Estimates, from a fitted model

# ML-estimated bandgap [electron volts]; ML-estimated Debye temperature [K]
NbMg2As3 is 1.00 295
LiZnP0.7Sb0.3 (F-43m) is 1.55 405
monoclinic Ga1.83Fe0.17O3 (C2/m) is 3.85 556
CdZnSeF is 2.14 215
La6Lu2ZnTe13 is 0.85 196
SrNa2P2O7 is 6.91 426
TlYbP2S6 is 1.92 190
BiSI0.38Cl0.62 is 1.70 152